Calculated results with some random noise added

{"compound": "monoclinic gallium(III) oxide", "system": "Fe substituting for Ga paired with Zr substituting for Ga", "method": "approximate HSE06 hybrid DFT", "binding energy (positive if they attract) (Fe_Ga(0) + Zr_Ga(+1) → Fe_Ga–Zr_Ga(+1)) [eV]": 0.13}
{"compound": "alpha-aluminum oxide", "space_group": "#167", "system": "Ca substituting for Al paired with Y substituting for Al", "method": "approximate HSE06 hybrid DFT", "binding energy (positive if they attract) (Ca_Al(-1) + Y_Al(0) → Ca_Al–Y_Al(-1)) [eV]": -0.17}
{"compound": "wurtzite aluminum nitride", "system": "B substituting for Al paired with B substituting for Al", "method": "approximate HSE06 hybrid DFT", "binding energy (positive if they attract) (B_Al(0) + B_Al(0) → B_Al–B_Al(0)) [eV]": -0.14}
{"compound": "hafnon (hafnium silicate)", "system": "O vacancy defect paired with H in an interstitial position", "method": "approximate HSE06 hybrid DFT", "remark": "some electrons of v_O(-3) may be the host's own", "binding energy (positive if they attract) (Fermi level at the conduction band's bottom) [eV]": 0.01}